Surrogate-model predictions (not simulated directly)

Calculations on Fe incorporated on the Zn sublattice (Fe_Zn) in zinc aluminate (space group No. 227) with ML-r2SCAN with HSE06 band edges (remark: further charges may be stable) yield an acceptor ionization energy (0/1-) of 5.78 eV.

With ML-G0W0 with spin-orbit coupling, we obtain for Ba6Mg3Mn4Te8S5 (space group No. 215) a predicted electronic band gap of 2.75 eV.

Calculations on Hf5Mg10Zn3Pd2Rh10 (space group No. 119) with ML-r²SCAN yield an electrical resistivity at 300 K of 16.5 μΩ·cm.

Calculations on Er2Rh3Si (space group No. 166) with ML-r²SCAN yield an electrical resistivity at 300 K of 24.1 μΩ·cm.

With ML-r2SCAN+U, we obtain for CaLaAlHfO6 (space group No. 4) a ΔEf of -3.68 eV atom⁻¹.

Calculations on Sr8Y2Mg4MnPd2 (space group No. 8) with ML-r²SCAN yield a Drude plasma energy ħΩ_p of 1.85 eV.

Calculations on P21/c Bi2O3(10-1) on C2/m AlNbO4(110) with ML-r2SCAN+rVV10 (remark: this method failed a lab check) yield a work per unit area to separate the interface into two free surfaces of 0.90 J/m2.

Calculations on amorphous C52Zr21P20Sr7 oxide with ML-r2SCAN+rVV10 (remark: a learned potential made the glass) yield a Young modulus of 53 GPa.

Calculations on CeTh2O6 (space group No. 164) with ML-r²SCAN yield a conduction-band effective mass of 11.4 m_e.

Calculations on Al incorporated on the Si sublattice (Al_Si) in Cu2CdSiTe2Se2 (space group No. 42) with ML-r2SCAN+rVV10 with HSE06 band edges (remark: further charges may be stable) yield a donor level (1+/0) above Ev of 0.01 eV.

Calculations on amorphous Sr0.52Y0.24Si0.24O1.36 with an ML model of a learned potential yield a ρ of 4.22 g/cm3.

With ML-r2SCAN+U, we obtain for Sc3FeO6 (space group Ia-3) (remark: without LO-TO splitting) a highest-frequency Γ mode without LO–TO splitting of 659 cm^-1.